# Approximate values from a learned model for real and hypothetical materials

We ran ML-r2SCAN on Nb7ZnPt12Rh4 in P4_2/mnm and found that its plasma frequency is 2.79 eV.